Surrogate-model predictions

{"formula": "BaS(100) with a MoSi2(001) overlayer", "xc": "ML-r2SCAN+rVV10", "remark": "this method failed a lab check: work of separation", "separation work [J m⁻²]": 0.74}
{"formula": "CaI2(0001) with an ErAs(100) overlayer", "xc": "ML-r2SCAN+rVV10", "remark": "this method failed a lab check: work of separation", "separation work [J m⁻²]": 0.27}
{"formula": "SnSe(111) [Cmcm] with a Mg(10-11) overlayer", "xc": "ML-r2SCAN+rVV10", "remark": "this method failed a lab check: work of separation", "separation work [J m⁻²]": 1.29}
{"formula": "MgB9N(0001) with an YIr2(111) overlayer", "xc": "ML-r2SCAN+rVV10", "remark": "this method failed a lab check: work of separation", "separation work [J m⁻²]": 4.17}